A fitted model's guesses for real and hypothetical materials:

crystal; symmetry; case; method; remark; result
magnesium gallium selenide MgGaSe2; Pm, no. 6; -; ML-r2SCAN+rVV10; -; m_e* 0.33 m_e
Ba2LuSbO6; R-3, no. 148; -; ML-r2SCANh; -; high-frequency relative permittivity 3.84
Ba6Ca6Fe5Co5Cu2; Cmmm; -; ML-r2SCAN meta-GGA; -; formation energy per atom 0.13 eV atom⁻¹
glassy Sc12.8Zr12Ga7.5In5.3O62.4; -; -; ML-r2SCAN meta-GGA; a learned potential made the glass; static relative permittivity ε_r 19.0
hafnium vanadium thallium nitride Hf6V4Tl2N3; C2/m, no. 12; -; ML-DFT-LDA; -; formation energy per atom -0.87 eV atom⁻¹
C12H12CdBr2N2O2; P21/c; -; ML-r2SCAN+rVV10; -; hole eff. mass 4.3 m_e
Mg-Ag-In compound Mg4Ag2In; R-3m, no. 166; (11-20)-oriented surface; ML-RPBE; -; oxygen adsorption energy calculated with the RPBE functional -1.39 eV
Nd5Ge3N; P63/mcm; -; ML-r2SCAN meta-GGA; -; shear modulus 43.7 GPa
BaGe2; Pnma; As on Ge's site, in the growth that favours it most; ML-r2SCAN with HSE06 band edges; further charges may be stable; defect formation energy E^f for a mid-gap Fermi level 0.45 eV
amorphous Ti67B15Zr10Ta8; -; -; ML-r2SCAN meta-GGA; a learned potential made the glass; energy of formation from the elements -0.03 eV atom⁻¹
melt-quenched amorphous FeCoSiP (atomic ratio Fe:Co:Si:P = 60:9:13:18); -; -; ML-r2SCAN meta-GGA; a learned potential made the glass; energy of formation from the elements -0.16 eV atom⁻¹
MgIn2GeN4; Pc, no. 7; -; ML-r2SCAN meta-GGA; -; hole eff. mass 1.47 m_e